# Neural-network predictions for known or invented materials (not calculations)

We ran ML-r2SCAN+D3 on GaGeAsSe glass (atomic ratio Ga:Ge:As:Se = 6:19:23:52) (remark: a learned potential made the glass) and found that its formation energy is -0.15 eV atom⁻¹.
We ran ML-r²SCAN on Ba5N8 (P6_3/mmc) and found that its shear modulus of elasticity is 23.7 GPa.
We ran ML-r²SCAN on Ca2InN3Sr (P2_1/c) and found that its r2SCAN electronic dielectric constant is 6.09.
We ran ML-r2SCAN with HSE06 band edges on Ti on Bi's site in BiSc(BO3)2 (R-3) (in the growth that favours it most) (remark: further charges may be stable) and found that its energy of defect formation with the Fermi level at the gap centre is 1.37 eV.
We ran ML-r2SCAN+rVV10 with HSE06 band edges on cubic Cu3NbS4(110) contacted by orthorhombic CoGe2(201) (remark: this method failed a lab check) and found that its electron injection barrier is 1.28 eV.
We ran ML-r²SCAN on BaNiNb3 (Pm-3m) and found that its predicted Eg is 0.00 eV.
We ran ML-GGA-PBEsol on IrLaNdO6Rh (P2_1) and found that its bulk modulus K is 201 GPa.
When InSi glass (atomic ratio In:Si = 28:72) is calculated with ML-r²SCAN (remark: a learned potential made the glass), the static dielectric constant ε0 is 18.7.
When Ba3O18P5Pa (P321) is calculated with ML-r²SCAN, the r2SCAN electronic dielectric constant is 2.83.
When SiO2/HfO2 (amorphous, oxide dipole layer with La/Be = 75/25) is calculated with ML-r²SCAN (remark: a learned potential made the glass; this method failed a lab check; the HfO2 is largely crystalline), the change in threshold voltage is -0.515 V.
We ran ML-r²SCAN on the InGaP2(001)/LaSi interface and found that its interfacial energy σ is -0.88 J/m^2.
When Ag3S2Tl (R-3m) is calculated with ML-DD-r2SCANH with spin-orbit coupling, the predicted Eg is 1.92 eV.
When β-In0.5Ga1.5O3/β-Al1.25In0.25Ga0.5O3 on β-AlIn0.25Ga0.75O3(−201) is calculated with an ML model of a dielectric-dependent hybrid with spin–orbit coupling (remark: this method failed a lab check), the valence band offset ΔEv (positive if lower in the second layer) is 0.49 eV.
When a neutral oxygen-site vacancy in GaO4Sr2 (Fd-3m) (oxygen chemical potential at its upper limit) is calculated with ML-r²SCAN, the E_f is -0.29 eV.
We ran ML-r2SCAN+rVV10 on 1L InSe in contact with Ru(0001) and found that its unrelaxed separation energy per unit area is 1.46 J/m^2.
We ran ML-r2SCAN with HSE06 band edges on the SiGe(110)/ScB12 interface (remark: this method failed a lab check) and found that its electron injection barrier is 0.61 eV.
We ran ML-r2SCAN+rVV10 with HSE06 band edges on Cmce BaB2Se6(001) on Pnma YScO3(100) and found that its valence band offset ΔEv (positive if lower in the substrate) is 1.40 eV.
We ran ML-r²SCAN on the Si(110)/Nb3Pt interface, with interfacial Er and found that its interfacial energy σ is -0.07 J/m^2.
When BeO2V (Fd-3m) is calculated with ML-r²SCAN, the bulk modulus K is 205 GPa.
When monoclinic ZrS3(001) on top of tetragonal MgF2(100) is calculated with ML-r2SCAN+rVV10 (remark: this method failed a lab check), the separation work is 0.19 J/m^2.
When Ga on Ba's site in GaBaPO (P4/nmm) is calculated with ML-r2SCAN with HSE06 band edges (remark: further charges may be stable), the (1+/0) thermodynamic transition level above the valence band edge is 0.80 eV.
We ran ML-r2SCAN with HSE06's shift on amorphous Si55Al24Fe21 oxide (remark: a learned potential made the glass; this method failed a lab check) and found that its predicted Tauc band gap is 4.64 eV.
We ran ML-r2SCAN+rVV10 with HSE06 band edges on a silver-site vacancy in Ag2HgS2Se2Sn (C2) (remark: further charges may be stable) and found that its acceptor ionization energy (0/1-) is 0.04 eV.
We ran ML-r2SCAN+rVV10 on amorphous Te60La40 oxide (remark: a learned potential made the glass) and found that its Young's modulus E is 46.4 GPa.
When MgO11P2Sr2Y2 (C2/m) (at T = 300 K) is calculated with ML-r²SCAN, the lattice thermal conductivity without isotope scattering is 2.30 W/(m K).
When Si0.6Ba0.4O1.6/GaN is calculated with ML-r2SCAN with hybrid band edges (remark: a learned potential made the glass; this method failed a lab check), the electron barrier height is 2.63 eV.
We ran ML-r²SCAN on Y3Ga7Pt (Immm) and found that its ωp is 3.44 eV.
When SiO2/HfO2 (amorphous, oxide dipole layer with B/Bi = 50/50) is calculated with ML-r²SCAN (remark: a learned potential made the glass; this method failed a lab check; the HfO2 is largely crystalline), the change in threshold voltage is -0.603 V.
We ran ML-r2SCAN+rVV10 on 1L ZrS2 in contact with 1T-TaS2 and found that its unrelaxed separation energy per unit area is 0.25 J/m^2.
We ran ML-HSE on a substitutional cadmium impurity at the hydrogen site in BH3O3 (R-3c) (remark: further charges may be stable) and found that its acceptor ionization energy (0/1-) is 5.04 eV.
We ran an ML model of the study of a defect (r2SCAN, against HSE06's band edges) on a substitutional fluorine impurity at the oxygen site in Ca3OSn (Pm-3m) (remark: further charges may be stable) and found that its defect formation energy at mid-gap under the most favorable growth conditions is 0.30 eV.
We ran ML-r2SCAN+rVV10 on 1L SnS in contact with CuZn(110) and found that its unrelaxed separation energy per unit area is 0.82 J/m^2.